Estimates, from a fitted model

# ML-estimated Debye temperature [kelvins]; ML-estimated melting point [kelvins]; ML-estimated highest zone-centre phonon frequency [THz]; ML-estimated bulk modulus [GPa]; ML-estimated formation enthalpy [eV per atom]
Fe<sub>4</sub>Sb<sub>3</sub> 286 1201 7.94 73 -0.04
Cd20Ni2Er 208 840 5.82 66 -0.09
As<sub>2</sub>BaFeMn 269 1544 7.87 57 -0.73
Te<sub>4</sub>Fe<sub>3</sub> 191 1086 7.15 31.8 -0.16
Sr<sub>2</sub>CuTe<sub>0.57</sub>W<sub>0.43</sub>O<sub>6</sub> 397 1787 24.3 131 -2.3
Rb<sub>3</sub>RuAu<sub>3</sub>O<sub>6</sub> 161 990 21.7 32.9 -1.0
ErNiIn 246 1454 6.41 92 -0.54
Sc<sub>0.23</sub>Ti<sub>0.77</sub>Al<sub>3</sub> 602 1606 10.9 101 -0.40
Al<sub>9</sub>Te<sub>4</sub>Mo<sub>17</sub> 350 1848 12.5 146 -0.19
K<sub>2</sub>Ti<sub>2</sub>Sb<sub>2</sub>Ge 201 1265 9.64 33.1 -0.58
Mg<sub>3</sub>Al<sub>9</sub>RuSi<sub>5</sub> 472 1141 12.1 87 -0.18
FeTe<sub>1.9997</sub>Sn<sub>0.0003</sub> 349 1317 8.16 90 -0.19
PdSbNi 262 1269 7.07 141 -0.38
Cr0.1Mn0.9P 562 1404 13.2 124 -0.52
NdMo<sub>2</sub>Si<sub>2</sub>C 417 2106 17.8 164 -0.51
AlCoO<sub>3</sub> (Pnma, no. 62) 759 1923 22.5 242 -2.4